Machine-learning estimates for real and hypothetical materials (not calculations).

Compound  Theory  Remark  Result
KNb$_{0.75}$Sb$_{0.25}$O$_{3}$/SrHf$_{0.25}$Sn$_{0.75}$O$_{3}$ on a (001) Ba$_{0.5}$Pb$_{0.5}$SnO$_{3}$ substrate  an ML model of a dielectric-dependent hybrid with spin–orbit coupling  this method failed a lab check  valence band offset (KNb$_{0.75}$Sb$_{0.25}$O$_{3}$ relative to SrHf$_{0.25}$Sn$_{0.75}$O$_{3}$) 0.6 eV
PbTiO3/Ba0.5Sr0.5Hf0.75Ti0.25O3 on NaTa0.25Nb0.75O3(001)  an ML model of a dielectric-dependent hybrid with spin–orbit coupling  this method failed a lab check  valence band offset (PbTiO$_{3}$ relative to Ba$_{0.5}$Sr$_{0.5}$Hf$_{0.75}$Ti$_{0.25}$O$_{3}$) 1.4 eV
PbZr$_{0.25}$Ti$_{0.75}$O$_{3}$/K$_{0.5}$Na$_{0.5}$Ta$_{0.25}$Nb$_{0.75}$O$_{3}$ on a (001) La$_{0.5}$Y$_{0.5}$ScO$_{3}$ substrate  an ML model of a dielectric-dependent hybrid with spin–orbit coupling  this method failed a lab check  valence band offset (PbZr$_{0.25}$Ti$_{0.75}$O$_{3}$ relative to K$_{0.5}$Na$_{0.5}$Ta$_{0.25}$Nb$_{0.75}$O$_{3}$) 0.8 eV
BaZrO3/Ca0.5Pb0.5Hf0.5Ti0.5O3 on BaTiO3(001)  an ML model of a dielectric-dependent hybrid with spin–orbit coupling  this method failed a lab check  valence band offset (BaZrO$_{3}$ relative to Ca$_{0.5}$Pb$_{0.5}$Hf$_{0.5}$Ti$_{0.5}$O$_{3}$) -1.6 eV
BaTiO$_{3}$/SrHf$_{0.25}$Sn$_{0.75}$O$_{3}$ on a (001) GdScO$_{3}$ substrate  an ML model of a dielectric-dependent hybrid with spin–orbit coupling  this method failed a lab check  valence band offset (BaTiO$_{3}$ relative to SrHf$_{0.25}$Sn$_{0.75}$O$_{3}$) 1.0 eV
SrZr$_{0.25}$Hf$_{0.75}$O$_{3}$/BaTiO$_{3}$ on a (001) SrTiO$_{3}$ substrate  an ML model of a dielectric-dependent hybrid with spin–orbit coupling  this method failed a lab check  valence band offset (SrZr$_{0.25}$Hf$_{0.75}$O$_{3}$ relative to BaTiO$_{3}$) -0.8 eV
NaTaO3/LaGa0.5Sc0.5O3 on SrTiO3(001)  an ML model of a dielectric-dependent hybrid with spin–orbit coupling  this method failed a lab check  valence band offset (NaTaO$_{3}$ relative to LaGa$_{0.5}$Sc$_{0.5}$O$_{3}$) -0.2 eV
AgTaO$_{3}$/NaTa$_{0.25}$Nb$_{0.75}$O$_{3}$ on a (001) KTaO$_{3}$ substrate  an ML model of a dielectric-dependent hybrid with spin–orbit coupling  this method failed a lab check  valence band offset (AgTaO$_{3}$ relative to NaTa$_{0.25}$Nb$_{0.75}$O$_{3}$) 0.4 eV
AgNbO$_{3}$/Sr$_{0.5}$Ca$_{0.5}$Sn$_{0.25}$Ti$_{0.75}$O$_{3}$ on a (001) GdScO$_{3}$ substrate  an ML model of a dielectric-dependent hybrid with spin–orbit coupling  this method failed a lab check  valence band offset (AgNbO$_{3}$ relative to Sr$_{0.5}$Ca$_{0.5}$Sn$_{0.25}$Ti$_{0.75}$O$_{3}$) 0.9 eV
PbZr$_{0.5}$Ti$_{0.5}$O$_{3}$/LaAl$_{0.5}$Sc$_{0.5}$O$_{3}$ on a (001) Ca$_{0.5}$Pb$_{0.5}$Sn$_{0.5}$Ti$_{0.5}$O$_{3}$ substrate  an ML model of a dielectric-dependent hybrid with spin–orbit coupling  this method failed a lab check  valence band offset (PbZr$_{0.5}$Ti$_{0.5}$O$_{3}$ relative to LaAl$_{0.5}$Sc$_{0.5}$O$_{3}$) 1.1 eV
La0.5Y0.5InO3/KTa0.5Nb0.5O3 on KTa0.25Nb0.75O3(001)  an ML model of a dielectric-dependent hybrid with spin–orbit coupling  this method failed a lab check  valence band offset (La$_{0.5}$Y$_{0.5}$InO$_{3}$ relative to KTa$_{0.5}$Nb$_{0.5}$O$_{3}$) 0.1 eV
PbHfO3/Ba0.5Sr0.5TiO3 on KTaO3(001)  an ML model of a dielectric-dependent hybrid with spin–orbit coupling  this method failed a lab check  valence band offset (PbHfO$_{3}$ relative to Ba$_{0.5}$Sr$_{0.5}$TiO$_{3}$) 0.5 eV
SrHfO$_{3}$/K$_{0.5}$Na$_{0.5}$SbO$_{3}$ on a (001) SrTiO$_{3}$ substrate  an ML model of a dielectric-dependent hybrid with spin–orbit coupling  this method failed a lab check  valence band offset (SrHfO$_{3}$ relative to K$_{0.5}$Na$_{0.5}$SbO$_{3}$) 0.3 eV
Ba$_{0.5}$Sr$_{0.5}$TiO$_{3}$/LaScO$_{3}$ on a (001) K$_{0.5}$Ag$_{0.5}$TaO$_{3}$ substrate  an ML model of a dielectric-dependent hybrid with spin–orbit coupling  this method failed a lab check  valence band offset (Ba$_{0.5}$Sr$_{0.5}$TiO$_{3}$ relative to LaScO$_{3}$) 0.3 eV
SrZrO$_{3}$/CaZr$_{0.75}$Hf$_{0.25}$O$_{3}$ on a (001) Y$_{0.5}$Bi$_{0.5}$Ga$_{0.75}$Lu$_{0.25}$O$_{3}$ substrate  an ML model of a dielectric-dependent hybrid with spin–orbit coupling  this method failed a lab check  valence band offset (SrZrO$_{3}$ relative to CaZr$_{0.75}$Hf$_{0.25}$O$_{3}$) -0.1 eV
SrGeO$_{3}$/KTa$_{0.25}$Nb$_{0.75}$O$_{3}$ on a (001) CaTiO$_{3}$ substrate  an ML model of a dielectric-dependent hybrid with spin–orbit coupling  this method failed a lab check  valence band offset (SrGeO$_{3}$ relative to KTa$_{0.25}$Nb$_{0.75}$O$_{3}$) 0.2 eV
LaScO3/Ba0.5Ca0.5Zr0.25Hf0.75O3 on LaInO3(001)  an ML model of a dielectric-dependent hybrid with spin–orbit coupling  this method failed a lab check  valence band offset (LaScO$_{3}$ relative to Ba$_{0.5}$Ca$_{0.5}$Zr$_{0.25}$Hf$_{0.75}$O$_{3}$) 0.5 eV
BiScO$_{3}$/LaLuO$_{3}$ on a (001) K$_{0.5}$Ag$_{0.5}$NbO$_{3}$ substrate  an ML model of a dielectric-dependent hybrid with spin–orbit coupling  this method failed a lab check  valence band offset (BiScO$_{3}$ relative to LaLuO$_{3}$) 0.4 eV
SrZrO3/K0.5Ag0.5NbO3 on SrSnO3(001)  an ML model of a dielectric-dependent hybrid with spin–orbit coupling  this method failed a lab check  valence band offset (SrZrO$_{3}$ relative to K$_{0.5}$Ag$_{0.5}$NbO$_{3}$) -0.9 eV
SrTiO$_{3}$/KSbO$_{3}$ on a (001) LaScO$_{3}$ substrate  an ML model of a dielectric-dependent hybrid with spin–orbit coupling  this method failed a lab check  valence band offset (SrTiO$_{3}$ relative to KSbO$_{3}$) 0.5 eV
β-Al0.5In0.5GaO3/β-Al1.25Ga0.75O3 on β-AlIn0.5Ga0.5O3(001)  an ML model of a dielectric-dependent hybrid with spin–orbit coupling  this method failed a lab check  valence band offset (β-Al$_{0.5}$In$_{0.5}$GaO$_{3}$ relative to β-Al$_{1.25}$Ga$_{0.75}$O$_{3}$) 0.4 eV
KTaO3/Ba0.5Ca0.5HfO3 on BiAl0.25Sc0.75O3(001)  an ML model of a dielectric-dependent hybrid with spin–orbit coupling  this method failed a lab check  valence band offset (KTaO$_{3}$ relative to Ba$_{0.5}$Ca$_{0.5}$HfO$_{3}$) 0.2 eV
LaAl$_{0.5}$Lu$_{0.5}$O$_{3}$/KTa$_{0.75}$Nb$_{0.25}$O$_{3}$ on a (001) KTaO$_{3}$ substrate  an ML model of a dielectric-dependent hybrid with spin–orbit coupling  this method failed a lab check  valence band offset (LaAl$_{0.5}$Lu$_{0.5}$O$_{3}$ relative to KTa$_{0.75}$Nb$_{0.25}$O$_{3}$) 0.2 eV
KNbO$_{3}$/YSc$_{0.5}$Lu$_{0.5}$O$_{3}$ on a (001) BaSn$_{0.5}$Ge$_{0.5}$O$_{3}$ substrate  an ML model of a dielectric-dependent hybrid with spin–orbit coupling  this method failed a lab check  valence band offset (KNbO$_{3}$ relative to YSc$_{0.5}$Lu$_{0.5}$O$_{3}$) -0.1 eV